Formula, Symmetry, Theory, E_f [eV/atom]
CuAg6Pt4Au4, Cm, ML-r2SCAN+rVV10, -0.05
TiTaVIr, Pmmm, ML-r2SCAN meta-GGA, -0.55
Rb4Mg3MnF12, Im-3m, ML-r2SCAN meta-GGA, -3.42
BaTa16TiO28, P312, ML-r2SCAN meta-GGA, -2.77
Y2WMoB8, P-3m1, ML-r2SCAN meta-GGA, -0.61
RbBa7Ge4Nb4O24, P-43m, ML-r2SCAN meta-GGA, -2.76
Mg2ScIrO6, P21/c, ML-r2SCAN+U, -2.43
Cr2Fe, R3m, ML-r2SCAN meta-GGA, 0.26